Estimates, from a fitted model

ML-estimated bandgap [eV]
RbV2BZnO8 is 2.92
EuTbKSe3 (europium terbium potassium selenide) is 1.95
NaGeAs is 0.89
Zn0.16Ba1.84HgS5 (zinc barium mercury sulfide) (space group Pnma, no. 62) is 2.40
La2Ir2S7 (lanthanum iridium sulfide) is 1.11
Ti0.97Gd0.03O2 (titanium gadolinium oxide) (space group I41/amd, no. 141) is 3.26
Hg7.125Tl0.375As4Cl6 is 1.87
KInW2O6 is 1.13
Nd2Ge2O7 is 4.87
Nd4Mn6Ag2Bi8S25 is 1.09
CaLu2Se4 is 2.38
Y4Zn8Si2B6O27 is 4.90
HfS0.33Te1.67 (space group P-3m1, no. 164) is 0.41
Cs2Ga3Ag0.92Cu0.08Se6 is 1.84
KSnP (potassium tin phosphide) is 1.06
Li0.12Na0.88AsSe2 is 1.72